Surrogate-model predictions

We ran surrogate r2SCAN+rVV10 on cubic PbSe(100) covered by orthorhombic MoP2(010) (remark: this method failed a lab check: work of separation) and found that its work of separation (WoS) is 0.6 J/m^2.
When I4/mmm La2BiO2(101) on P-3m1 CaI2(0001) is calculated with surrogate r2SCAN+rVV10 (remark: this method failed a lab check: work of separation), the work of separation (WoS) is 0.33 J/m^2.
We ran surrogate r2SCAN+rVV10 on cubic Mg2Ge(110) covered by cubic LaCd(110) (remark: this method failed a lab check: work of separation) and found that its work of separation (WoS) is 1.54 J/m^2.
We ran surrogate r2SCAN+rVV10 on monoclinic TaSb2(10-1) covered by orthorhombic Co2Si(001) and found that its work of separation (WoS) is 2.62 J/m^2.
When bcc Li(110) covered by monoclinic Co2Al9(001) is calculated with surrogate r2SCAN+rVV10, the work of separation (WoS) is 1.89 J/m^2.
We ran surrogate r2SCAN+rVV10 on B2 HoMg(110) covered by pyrite-type PdSb2(110) and found that its work of separation (WoS) is 2.7 J/m^2.
When C15 MgCu2(111) covered by tetragonal Ta2Ni(110) is calculated with surrogate r2SCAN+rVV10, the work of separation (WoS) is 4.45 J/m^2.
When cubic SrMg(100) covered by hexagonal Ti(10-10) is calculated with surrogate r2SCAN+rVV10, the work of separation (WoS) is 2.26 J/m^2.
When rhombohedral InBO3(10-11) covered by tetragonal NbPd3(112) is calculated with surrogate r2SCAN+rVV10 (remark: this method failed a lab check: work of separation), the work of separation (WoS) is 2.06 J/m^2.
We ran surrogate r2SCAN+rVV10 on P-3m1 BaMg2Bi2(0001) on I-42d CdGeAs2(110) and found that its work of separation (WoS) is 0.72 J/m^2.
When orthorhombic Nb3B4(101) covered by bcc Ta(110) is calculated with surrogate r2SCAN+rVV10, the work of separation (WoS) is 6.42 J/m^2.
We ran surrogate r2SCAN+rVV10 on orthorhombic Sr2Ge(100) covered by rhombohedral Ga2O3(10-11) and found that its work of separation (WoS) is 2.18 J/m^2.
We ran surrogate r2SCAN+rVV10 on Pnma PtSi(101) on Fm-3m Co(111) and found that its work of separation (WoS) is 3.65 J/m^2.
When the C54-structured TiSi2(111)–Pt(111) interface is calculated with surrogate r2SCAN+rVV10 (remark: this method has passed no lab check, and failed one on pairs that react), the interfacial cleavage energy is 4.09 J/m^2.
We ran surrogate r2SCAN+rVV10 on I4/mmm TiAl3(001) on Fm-3m PtIn2(111) and found that its work of separation (WoS) is 2.23 J/m^2.
We ran surrogate r2SCAN+rVV10 on orthorhombic GeSe(001) covered by rhombohedral LaAlO3(10-14) and found that its work of separation (WoS) is 0.74 J/m^2.
We ran surrogate r2SCAN+rVV10 on rhombohedral RbHoSe2(10-14) covered by hexagonal LaGa2(10-11) (remark: this method failed a lab check: work of separation) and found that its work of separation (WoS) is 0.88 J/m^2.
When I-42d AgAlS2(101) on F-43m AlP(110) is calculated with surrogate r2SCAN+rVV10, the work of separation (WoS) is 0.87 J/m^2.
We ran surrogate r2SCAN+rVV10 on P63/mmc Tl(10-10) on Im-3m W(110) and found that its work of separation (WoS) is 2.19 J/m^2.
We ran surrogate r2SCAN+rVV10 on tetragonal RbAlF4(001) covered by fcc Pd(111) (remark: this method failed a lab check: work of separation) and found that its work of separation (WoS) is 0.18 J/m^2.
We ran surrogate r2SCAN+rVV10 on antiperovskite K3OI(100) covered by hcp Er(10-10) (remark: this method failed a lab check: work of separation) and found that its work of separation (WoS) is 1.47 J/m^2.
We ran surrogate r2SCAN+rVV10 on cubic BaTe(100) covered by tetragonal MnGa(001) (remark: this method failed a lab check: work of separation) and found that its work of separation (WoS) is 0.89 J/m^2.
We ran surrogate r2SCAN+rVV10 on orthorhombic Zr2Se(010) covered by tetragonal TaO2(100) and found that its work of separation (WoS) is 2 J/m^2.
We ran surrogate r2SCAN+rVV10 on trigonal SrMg2As2(10-11) covered by FeB-type ZrGe(010) (remark: this method failed a lab check: work of separation) and found that its work of separation (WoS) is 1.54 J/m^2.